Surrogate-model predictions

Compound	Functional	Remark	W_sep [J/m²]
Hf₅Te₄(100)/ZnSiAs₂(110)	ML-r2SCAN+rVV10	this method failed a lab check: work of separation	0.9
P-6m2 TaN(10-11) on P63/mcm Zr5Si3(10-10)	ML-r2SCAN+rVV10	-	3.78
Sb₂Te(0001)/LaZn(100)	ML-r2SCAN+rVV10	-	2.06
Si(110)/KSmS₂(101̄1)	ML-r2SCAN+rVV10	-	0.85
monoclinic MoO₂(010)/Ti₃AlN(100)	ML-r2SCAN+rVV10	-	2.78
Imma BaAg2(112) on P63/mmc Ru(10-10)	ML-r2SCAN+rVV10	-	2.72
Pd(111)/Si₂N₂O(110)	ML-r2SCAN+rVV10	this method failed a lab check: work of separation	2.01
Ti₃O(101̄0)/Na₂PtO₂(011)	ML-r2SCAN+rVV10	this method failed a lab check: work of separation	2.49
Pbcn Mo2C(101) on R3m InSe(0001)	ML-r2SCAN+rVV10	this method failed a lab check: work of separation	1.47
Au(110)/IrF₃(101̄4)	ML-r2SCAN+rVV10	this method failed a lab check: work of separation	2.04
Tl(0001)/NiSi(210) (MnP structure) stack	ML-r2SCAN+rVV10	this method has passed no lab check, and failed one on pairs that react	1.5
Cs₂O(0001)/SiC(111)A (F4̄3m)	ML-r2SCAN+rVV10	-	0.78
I4/mcm W2B(211) on I-42d CuGaTe2(103)	ML-r2SCAN+rVV10	this method failed a lab check: work of separation	2.26
Bi(011̄2)/TiRe(100)	ML-r2SCAN+rVV10	-	2.59
Pd₂B(010)/InS(010)	ML-r2SCAN+rVV10	this method failed a lab check: work of separation	1.72
P-3m1 HfTe2(0001) on P63/mmc Zr(0001)	ML-r2SCAN+rVV10	-	1.67